Machine-learning estimates, not calculations

{"formula": "Na2O (111) covered by YPd3 (111)", "xc": "ML-predicted r²SCAN+rVV10", "remark": "this method failed a lab check: work of separation", "work of separation (WoS) [J/m²]": 0.93}
{"formula": "Na(110) on YTaO4(010) (M′-fergusonite structure)", "xc": "ML-predicted r²SCAN+rVV10", "remark": "this method failed a lab check: a work of adhesion's change between two substrates", "interfacial cleavage energy [J/m²]": 0.66}
{"formula": "SmSI (0001) covered by Cd (0001)", "xc": "ML-predicted r²SCAN+rVV10", "remark": "this method failed a lab check: work of separation", "work of separation (WoS) [J/m²]": 0.29}
{"formula": "Pbcn V2C(111) on I-4 BAsO4(100)", "xc": "ML-predicted r²SCAN+rVV10", "remark": "this method failed a lab check: work of separation", "work of separation (WoS) [J/m²]": 2.54}
{"formula": "Ti2AlC (0001) covered by SrSn (001)", "xc": "ML-predicted r²SCAN+rVV10", "work of separation (WoS) [J/m²]": 2.06}
{"formula": "SrGd2O4 (001) covered by VFeSb (110)", "xc": "ML-predicted r²SCAN+rVV10", "work of separation (WoS) [J/m²]": 1.57}
{"formula": "La (001)–TiSi (210) (FeB type) interface", "xc": "ML-predicted r²SCAN+rVV10", "remark": "this method has passed no lab check, and failed one on pairs that react", "interfacial cleavage energy [J/m²]": 2.14}
{"formula": "Cmcm CaSO4(100) on I-42d CuBSe2(101)", "xc": "ML-predicted r²SCAN+rVV10", "work of separation (WoS) [J/m²]": 0.39}